| Compound | Space group | Case | Method | Remark | Result |
|---|---|---|---|---|---|
| Nb$_{3}$Ga$_{2}$B$_{4}$ | Immm | (001) surface plane | ML-DFT-r2SCAN | - | work function 4.3 eV |
| non-crystalline silicon aluminum yttrium oxynitride (Al/(Si+Al+Y) = 0.29, Y/(Si+Al+Y) = 0.19, N/(N+O) = 0.27) | - | - | ML-r2SCAN with HSE06's shift | a learned potential made the glass; this method failed a lab check | estimated Tauc gap 5.1 eV |
| magnesium (Mg) | P4$_{1}$32 | dilute Au impurity | ML-DFT-r2SCAN | - | heat of solution from its element -1.1 eV |
| Ba$_{2}$Y$_{2}$Mg$_{2}$Fe$_{2}$Cu$_{2}$O$_{13}$ | P$\bar{1}$ | - | ML-r2SCAN+U | - | mean electron mass 1.9 m_e |
| AgMnMoO$_{6}$ | Imma | (011) surface plane | ML-DFT-r2SCAN | - | surface energy 0.6 J/m2 |
| amorphous Ti46Nb33Si21 oxide | - | - | ML-r2SCAN+rVV10 | a learned potential made the glass | formation energy -3.0 eV/atom |
| non-crystalline Te$_{0.58}$Ge$_{0.28}$As$_{0.14}$ | - | - | ML-r2SCAN+D3 | a learned potential made the glass | formation energy 0.1 eV/atom |
| non-crystalline Ti$_{0.79}$Ge$_{0.16}$Si$_{0.05}$O$_{x}$ | - | - | ML-DFT-r2SCAN | a learned potential made the glass | static dielectric constant 22 |